Estimated by a model fitted to DFT

crystal	symmetry	system	theory	remark	result
BN	P63/mmc	La on interstitial sites in charge state +3, hexagonal	ML-predicted HSE06	-	energy barrier for diffusion (excluding formation) 0.89 eV
diamond	-	O occupying one C site as a nearest neighbour of the Na interstitial	ML-predicted HSE06	shallow levels aren't counted	ε(0/-1) − E_V 3.38 eV
4H-SiC	-	Ni on Si's site next to interstitial C	ML-estimated HSE06	-	fixed-charge binding energy (q = -2) 1.65 eV
Ge-I	-	complex of Cl substituting for Ge and interstitial Cu	estimated HSE06	-	energy lowering upon pairing, Cl_Ge(0) + Cu_i(+1) → Cl_Ge–Cu_i(+1) 0.76 eV